Surrogate-model predictions

Task: estimate the surrogate HSE06 result for a vacancy of Ge next to interstitial Cl in tetragonal GeO2.
Answer: binding energy for v_Ge(0) + Cl_i(+2) + h⁺ → v_Ge–Cl_i(+3) 3.2 eV

Q: What does ML-estimated r2SCAN give for migration of interstitial C in SiO2 [P3221] (α-quartz, charge -2)?
A: The migration barrier is 1.73 eV.

Q: What does ML-predicted HSE06 give for silicon at an aluminum site beside a lithium atom occupying an aluminum site in α-Al2O3?
A: The binding energy, neutral complex from neutral partners is 7.26 eV.

Q: What does ML-estimated DFT-HSE06 give for the complex formed by a vanadium interstitial defect and a K substitutional on La in hexagonal La2O3 [P-3m1]?
A: The E_bind (K_La⁰ + vanadium_i³⁺ -> (K_La-vanadium_i)³⁺, > 0 is attractive) is 1.68 eV.

Q: What does estimated HSE06 give for the V_Zn defect immediately neighbouring the Mn_Zn substitutional defect in wurtzite ZnO [P63mc]?
A: The binding energy (positive if they attract) (Mn_Zn(0) + v_Zn(-2) → Mn_Zn–v_Zn(-2)) is 0.18 eV.

Q: What does surrogate HSE06 give for the 1NN complex of one P atom in place of a host Hf atom with a vacancy on the O sublattice in monoclinic HfO2?
A: The binding energy when E_F lies at mid-gap is 0.63 eV.

Task: estimate the ML-predicted HSE06 result for Mg on the Ti sublattice next to Ni at a site normally held by Sr in tetragonal SrTiO3 [I4/mcm] (remark: shallow levels aren't counted).
Answer: (-3/-4) level measured from the valence band maximum 3.27 eV

Task: estimate the surrogate HSE06 result for an extra, interstitial Na atom beside Al substituting for W in 2H-WS2 [P63/mmc].
Answer: binding energy for all-neutral constituents 1.98 eV

Q: What does ML-estimated HSE06 give for a complex of the Br_O substitutional defect and the Ge-on-Sn substitution at nearest-neighbour separation in alpha-SnO [P4/nmm]?
A: The binding energy of the +1 complex is 0.07 eV.

Task: estimate the surrogate HSE06 result for S on P's site next to interstitial Cu in cubic InP [F-43m].
Answer: binding energy evaluated at the conduction band's bottom -0.28 eV

Q: What does ML-estimated HSE06 give for Bi on Ge's site next to Li on Ge's site in germanium?
A: The binding energy of the neutral pair is 1.69 eV.

Q: What does ML-predicted HSE06 give for Ba on W's site next to Zr on W's site in bulk 2H-WSe2 (remark: shallow levels aren't counted)?
A: The (+1/0) level measured from the valence band maximum is 0.01 eV.